Rough figures, taken from calculations and perturbed at random

approximate r2SCAN run on NiSi (space group Pnma), vacancy-mediated Zr diffusion, orthorhombic, on Ni's site, paired with a vacancy of Ni finished: rate-limiting migration barrier (along [0 1 0]) = 2.42 eV